Within ML-r2SCAN+rVV10, GeO(SeO4) (C2/c, No. 15) is found to have an E_f of -1.1 eV atom⁻¹.

Zr6Ni2Ge3Pd (C2/c, No. 15) was studied in ML-r2SCAN, where its E_f equals -0.7 eV atom⁻¹.

Tl(0001)/YAlO3(100) was studied in ML-r2SCAN+rVV10 (remark: this method failed a lab check), where its work of separation W_sep equals 0.6 J/m^2.

amorphous In–Ag–P–Te (19 at.% In, 18 at.% Ag, 39 at.% P and 24 at.% Te) was studied in ML-r2SCAN+rVV10 (remark: a learned potential made the glass), where its Young's modulus E equals 42 GPa.

Ti4NbV3Sb4O24 (P21/c, No. 14) was studied in ML-HSE06, where its clamped-ion dielectric permittivity ε(∞) equals 4.9.

The (11-20) surface of ZnHfO3 (zinc hafnium oxide) (R-3c, No. 167) was studied in ML-r2SCAN, where its fluorine adsorption energy calculated with the r²SCAN functional equals 0.3 eV.

Within ML-r2SCAN+rVV10 with HSE06 band edges, R-3c IrF3(01-12) on R-3m Bi2GeTe4(0001) is found to have a valence-band offset (film minus the substrate) of -0.8 eV.

amorphous Si34S66 was studied in an ML model of a learned potential, where its mass density equals 1.8 g/cc.

Within ML-r2SCAN, the (01-12) surface of intermetallic RhCu4 (R-3m, No. 166) is found to have a work function Φ of 4.7 eV.

Within ML-HSE06, GeCu2S2 (Pnma, No. 62) is found to have a predicted band gap Eg of 1.3 eV.

TaRu on Si(110) was studied in ML-r2SCAN, where its energy per unit interface area equals -0.1 J/m^2.

Within ML-r2SCAN+rVV10, the Bi2Se3 monolayer/PdTe2 interface is found to have a work of separation without relaxation of 0.3 J/m^2.

intermetallic WPtRh6 (C2/m, No. 12) was studied in ML-HSE06, where its predicted band gap Eg equals 0.0 eV.

Within ML-r2SCAN, crystalline Ru3Rh on amorphous ZrO2 with 7 O/nm² between them (remark: a learned potential made the glass; this method failed a lab check) is found to have an effective work function of 5.6 eV.

CuGaMo2O8 (P2/c) was studied in ML-HSE06, where its predicted band gap Eg equals 1.4 eV.

Within ML-HSE06, the (100) surface of GaAlF6 (gallium aluminum fluoride) (Fm-3m, No. 225) (from the bulk band edges) is found to have an ionization energy of 12.1 eV.

KInSnCl6 (potassium indium tin chloride) (P312, No. 149) was studied in ML-HSE06, where its predicted band gap Eg equals 3.6 eV.

amorphous SiAlSrOx (Si:Al:Sr = 50:25:25) was studied in ML-r2SCAN (remark: a learned potential made the glass), where its predicted electronic band gap taking tail states into account equals 4.4 eV.

Within an ML model of a dielectric-dependent hybrid+SOC, La0.5Y0.5ScO3/KTaO3 on LaScO3(001) (remark: this method failed a lab check) is found to have a conduction-band offset (second layer minus the first layer) of -2.5 eV.

Within ML-r2SCAN, Nb on N-terminated diamond(100) is found to have an energy per unit interface area of 1.7 J/m^2.

The (0001) surface of intermetallic Tm2MoZn3 (R-3m, No. 166) was studied in an ML model of the study of adsorption in HSE06 (starting from r2SCAN's structures), where its Ead of Cl using HSE06 equals -2.5 eV.

Within ML-r2SCAN, quasi-harmonic to first order, Tl3Co2Pd6WO3 (I-4, No. 82) is found to have an average linear CTE at room temperature (r2SCAN) of 15 ppm/°C.

the InGaSb (6.25% In)/InAs heterojunction, strained to InP (001) was studied in ML-HSE06+SOC (remark: this method failed a lab check), where its valence-band offset (first layer minus the second layer) equals 0.7 eV.

intermetallic Mn3Zn (Pmm2, No. 25) was studied in ML-r2SCAN, where its predicted band gap Eg equals 0.0 eV.